{"formula": "YxBi1−xScO3 (x = 0.5)/AgTaO3 heterostructure, strained to KTa0.5Nb0.5O3 (001)", "xc": "an ML model of a dielectric-dependent hybrid + spin-orbit coupling", "remark": "this method failed a lab check", "band offset VBM(Y0.5Bi0.5ScO3) − VBM(AgTaO3) [eV]": 0.30}
{"formula": "CdCr3O13P3", "sg": "#11", "xc": "ML-HSE06 hybrid DFT", "predicted band-gap energy [eV]": 3.51}
{"formula": "TiN(001) on B-ended VB2(0001) (aluminium diboride structure)", "xc": "ML-r²SCAN+rVV10", "remark": "this method failed a lab check", "work of separation W_sep [J m⁻²]": 2.42}
{"formula": "non-crystalline Si0.58Ti0.36Sn0.06O2", "xc": "ML-r²SCAN+rVV10", "remark": "a learned potential made the glass", "mass density [g/cc]": 2.86}